Estimated by a model fitted to DFT

* beta-SiC, arsenic at a silicon site paired with a Na_i interstitial: surrogate HSE06 (remark: shallow levels aren't counted) +2/0 level relative to the VBM 2.1 eV
* monoclinic ZrO2, nearest-neighbor pair of interstitial F and a S_O substitution: estimated HSE06 (remark: shallow levels aren't counted) thermodynamic charge transition level (+1/-1) from the valence band 2.6 eV
* bixbyite In2O3 [Ia-3], Hf on In's site next to Re on In's site: estimated HSE06 (remark: shallow levels aren't counted) +2/+1 level, VBM-referenced 2.5 eV
* Hf0.5Zr0.5O2 in hafnia's polar orthorhombic form, with Hf and Zr in alternate (001) planes, Ti on Hf's site next to Zn on Hf's site: surrogate HSE06 (remark: shallow levels aren't counted) transition level above valence band (+1/0) 0.62 eV
* cubic BN, complex of one C atom in place of a host B atom and substitutional Nb on the B site at nearest-neighbour separation: surrogate HSE06 (remark: shallow levels aren't counted) transition level above valence band (0/-1) 4.55 eV
* silicon, single Sb atom replacing Si adjacent to the Cu interstitial: ML-predicted HSE06 (remark: shallow levels aren't counted) transition level for +2/+1 relative to the VBM 0.63 eV
* low quartz (SiO2), As on O's site next to Mg on Si's site: ML-HSE06 (remark: shallow levels aren't counted) ε(-2/-3) − E_V 6.12 eV
* CuAu-I ordered InGaAs2, one Mo atom in place of a host Ga atom directly beside one P atom in place of a host Ga atom, an ordered alloy: ML-predicted HSE06 (remark: shallow levels aren't counted) +1/0 level, VBM-referenced 0.62 eV
* m-HfO2, nearest-neighbor pair of Sc substituting for Hf and K replacing a Hf atom: surrogate HSE06 (remark: shallow levels aren't counted) transition level above valence band (-1/-2) 1.31 eV
* zinc-blende ZnSe, nearest-neighbor pair of titanium on the zinc site and gallium on the zinc site: surrogate HSE06 (remark: shallow levels aren't counted) +2/+1 level, VBM-referenced 1.23 eV
* β-Si3N4, Nb substituting for Si immediately neighbouring Si on the N sublattice: ML-HSE06 (remark: shallow levels aren't counted) -3/-4 thermodynamic level (from VBM) 5.66 eV
* alpha-Al2O3 [R-3c], nearest-neighbour pair of Si on the Al sublattice and the Be_Al substitutional defect: ML-HSE06 (remark: shallow levels aren't counted) (+2/+1) level measured from the valence band maximum 0.5 eV
* rock-salt MgO, Te on O's site next to interstitial F: surrogate HSE06 (remark: shallow levels aren't counted) 0/-1 level relative to the VBM 2.32 eV
* hexagonal La2O3, yttrium on the lanthanum site next to zinc on the lanthanum site: ML-HSE06 (remark: shallow levels aren't counted) +1/0 thermodynamic level (from VBM) 0.82 eV
* wurtzite GaN [P63mc], Li_i defect adjacent to the N_i defect: ML-predicted HSE06 (remark: shallow levels aren't counted) +1/0 charge-state transition energy above the VBM 1.72 eV
* zinc-blende GaP, nearest-neighbor pair of a Cl_i interstitial and Al substituting for Ga: ML-predicted HSE06 (remark: shallow levels aren't counted) location of ε(+1/0) above the valence band edge 1.1 eV
* zircon (ZrSiO4), La in place of one Zr atom beside an As atom occupying a Zr site: surrogate HSE06 (remark: shallow levels aren't counted) 0/-2 ionization level above the VBM 3.97 eV
* orthorhombic Si2N2O, As on O's site next to Cu on Si's site: ML-predicted HSE06 (remark: shallow levels aren't counted) energy of the -1/-2 transition above the valence band top 3.54 eV
* fluorite CaF2, S_F substitutional defect next to In at a site normally held by Ca: surrogate HSE06 (remark: shallow levels aren't counted) +4/+2 charge-state transition energy above the VBM 1.92 eV
* wurtzite BeO, one P atom in place of a host O atom with Fe at a site normally held by Be as its nearest neighbour: surrogate HSE06 (remark: shallow levels aren't counted) transition level above valence band (-1/-2) 8.51 eV
* rhombohedral LaAlO3, nearest-neighbour pair of an extra Cu atom between lattice sites and one Zr atom in place of a host Al atom: ML-HSE06 (remark: shallow levels aren't counted) energy of the +3/+2 transition above the valence band top 2.01 eV
* cubic Sc2O3 [Ia-3], complex of the C_Sc substitutional defect and the Nb_Sc substitutional defect at nearest-neighbour separation: ML-HSE06 (remark: shallow levels aren't counted) thermodynamic -3/-4 level above the valence band 5.46 eV
* β-Ga2O3, substitutional Mo on the Ga sublattice paired with S replacing an O atom: ML-HSE06 (remark: shallow levels aren't counted) ε(+2/+1) above the valence band maximum 1.97 eV
* antiferrodistortive SrTiO3, 1NN complex of Nb occupying one Sr site with Si substituting for Ti: surrogate HSE06 (remark: shallow levels aren't counted) transition level above valence band (+2/+1) 2.84 eV
* diamond-cubic Ge [Fd-3m], vacancy of Ge next to interstitial Cl: ML-estimated HSE06 (remark: shallow levels aren't counted) ε(0/-1) above the valence band maximum 0.2 eV
* zinc-blende GaAs [F-43m], Si occupying one Ga site paired with substitutional Re on the Ga site at nearest-neighbour distance: surrogate HSE06 (remark: shallow levels aren't counted) thermodynamic +2/+1 level above the valence band 0.35 eV
* rutile GeO2, interstitial C atom and the Ge monovacancy on neighbouring sites: ML-HSE06 (remark: shallow levels aren't counted) -1/-2 level, VBM-referenced 2.74 eV
* ceria (CeO2), nearest-neighbor pair of an extra, interstitial Cu atom and Fe on the Ce site: ML-HSE06 (remark: shallow levels aren't counted) thermodynamic charge transition level (+2/+1) from the valence band 1.14 eV
* cuprite Cu2O, C-on-O substitution immediately neighbouring the Mn-on-Cu substitution: ML-estimated HSE06 (remark: shallow levels aren't counted) +1/0 level, VBM-referenced 0.64 eV
* bixbyite Y2O3, extra, interstitial O atom beside an As_Y substitution: ML-HSE06 (remark: shallow levels aren't counted) location of ε(-2/-4) above the valence band edge 4.93 eV